Surrogate-model predictions for materials that may not exist (not simulated directly):

B3 Ga1 Hf1 Mg1 [P-3m1] was studied in ML-r²SCAN, where its K_0 equals 131 GPa.
The (0001) surface of ZrYC2 [R-3m] was studied in ML-r²SCAN, where its electron work function equals 2.79 eV.
Within ML-r2SCAN with HSE06 band edges, the In_Zn defect in N3 V1 Zn2 [Cmc2_1] (remark: further charges may be stable) is found to have a (+1/0) thermodynamic transition level above the valence band edge of 2.28 eV.
monoclinic Te2O5(001)/tetragonal Ca3BN3(110) was studied in ML-r2SCAN+rVV10 with HSE06 band edges, where its valence-band offset (Te2O5 minus Ca3BN3) equals -2.88 eV.
Pb1 Pr2 S4 (100) [I-42d] was studied in ML-r2SCAN+rVV10 (remark: 4f levels left out), where its valence band maximum below the vacuum level equals 5.06 eV.
Within ML-r2SCAN+rVV10, Ta0.75Te0.25Ox glass (remark: a learned potential made the glass) is found to have a per-atom formation energy of -2.59 eV per atom.
the amorphous ZrO2–largely disordered PtSb interface, with 7 interfacial O atoms per nm² was studied in ML-r²SCAN (remark: a learned potential made the glass), where its work per unit area to separate the interface without relaxation equals 2.35 J/m^2.
Within ML-r²SCAN, LuGeAs [P3m1] is found to have a shear elastic modulus of 45.8 GPa.
Within ML-r2SCAN with HSE06 band edges, a Cr3Ge/O-terminated diamond(001) Schottky junction (remark: this method failed a lab check) is found to have a φ_Bn of 2.84 eV.
Cr4 Nb1 P4 (001) [I4/m] was studied in an ML model of the study of adsorption in HSE06 (starting from r2SCAN's structures), where its CO adsorption energy (HSE06) equals -1.70 eV.
The H_i defect in La1 Np1 Rb2 Te4 [P2/m] was studied in ML-DD-RSH-CAM (remark: further charges may be stable), where its (+1/0) thermodynamic transition level above the valence band edge equals 1.02 eV.
Within ML-HSE06, the Ag_i defect in Ag3 Au1 S1 Se1 [I2_13] (remark: further charges may be stable) is found to have a (+1/0) thermodynamic transition level above the valence band edge of 1.03 eV.
Co4 Cr4 Ge1 Rh5 Si2 (101) [I-4m2] was studied in ML-RPBE, where its ΔE_Cl (RPBE) equals -1.46 eV.
Within ML-r2SCAN+rVV10 with HSE06 band edges, tetragonal CuAlS2(101)/cubic GaSb(110) is found to have a valence-band offset (CuAlS2 minus GaSb) of -1.24 eV.
ReMo on amorphous ZrO2 was studied in ML-r²SCAN (remark: a learned potential made the glass; this method failed a lab check), where its Φ_m,eff equals 4.09 eV.
Within ML-r²SCAN, K4 O5 W1 (101) [P4_2/mnm] is found to have a surface energy γ of 0.31 J/m^2.